Predictions of a model fitted to DFT for possibly hypothetical materials (not first-principles results).

ML-r2SCAN run on Cd in Al at 550 K finished: free energy of solute segregation to grain boundaries = -0.4 eV